{"compound": "MgFe₄O₇", "space_group": "C2/c, #15", "method": "ML-HSE06", "below-gap reflectance": 0.11}